* LaMgPtAu [R3m], (11-20) surface: ML-DFT (PBEsol) surface energy γ 1.0 J/m2
* ScW2Mo(11-20) surface [P3m1]: ML-r2SCAN meta-GGA vacuum work function 4.3 eV
* Y3RuIn(101) surface [Fmmm]: ML-r2SCAN meta-GGA S adsorption energy (r2SCAN) -3.6 eV
* CaIrSn2(130) surface [Cmcm]: ML-r2SCAN meta-GGA surface energy γ 0.9 J/m2
* C20H24 [R-3]: ML-r2SCAN+rVV10 formation energy from the elements 0.0 eV atom⁻¹
* a-Sn0.32In0.27Al0.23Ga0.18O1.66: ML-r2SCAN+rVV10 (remark: a learned potential made the glass) Young's modulus (Y) 126 GPa
* HfSnPb6O [P21/c]: ML-r2SCAN+rVV10 predicted energy band gap 0.0 eV
* Ni(OH)Cl [Pnma]: ML-r2SCAN meta-GGA shear modulus μ 29 GPa
* tetragonal lead chlorofluoride (001)/tetragonal scandium vanadate (110) interface: ML-r2SCAN+rVV10 with HSE06 band edges band offset VBM(PbClF) − VBM(ScVO4) 0.8 eV
* CaLaGe(0001) surface [P63/mmc]: ML-r2SCAN+rVV10 surface energy γ 0.8 J/m2
* Rb2GdAcTe4 [P-1]: ML-r2SCAN+rVV10 effective hole mass 0.8 m0
* Mo3Os on O-terminated diamond(001): ML-r2SCAN with HSE06 band edges (remark: this method failed a lab check) barrier height ΦBn 3.3 eV
* ordered Ba0.5Ca0.5AgF5 [Aem2]: ML-r2SCAN meta-GGA r2SCAN electronic dielectric constant 2.8
* CdZnInSF5 [P21/c]: ML-r2SCAN+rVV10, averaged at 300 K ⟨mh*⟩ 2.6 m0
* MnTl2Cr2Ge3Sb2O20 [P1]: ML-r2SCAN meta-GGA effective hole mass 9 m0
* Na2V2AsO12 [Pm]: ML-r2SCAN meta-GGA effective hole mass 14 m0
* SbO2 (antimony tetroxide) [C2/m]: ML-r2SCAN and r2SCAN+rVV10 static k value 23
* rock-salt lithium iodide (110)/cubic lanthanum nitride (100) interface: ML-r2SCAN+rVV10 with HSE06 band edges band offset VBM(LiI) − VBM(LaN) -1.8 eV
* Cs2ZrAs2 [Ibam], As and Zr on each other's sites, charge: 0: ML-r2SCAN+rVV10 antisite pair formation energy (nearby sites) 3.5 eV
* La2ScSn2 [Immm]: ML-r2SCAN meta-GGA predicted energy band gap 0.0 eV
* PtAlIr [Cmce]: ML-r2SCAN meta-GGA formation energy from the elements -0.7 eV atom⁻¹
* LaO12 [Fm-3m]: ML-r2SCAN, quasi-harmonic to first order r2SCAN-calculated average linear thermal expansivity at T = 300 K 32 ×10⁻⁶ K⁻¹
* erbium antimonide on Ga2AsSb(110): ML-r2SCAN meta-GGA interfacial energy γ 0.5 J/m2
* Ca9Zn7O21 [R-3c]: ML-r2SCAN+U (remark: without LO-TO splitting) ω_max(Γ) 817 1/cm